Neural-network predictions for possibly hypothetical materials (not first-principles results).

With ML-r2SCAN, we obtain for Sc6Pd2Si (P-62m) a zero point energy of 30.2 meV/atom.

Calculations on BF4Rb (Pnma) with ML-r2SCAN yield a zero point energy of 72.6 meV/atom.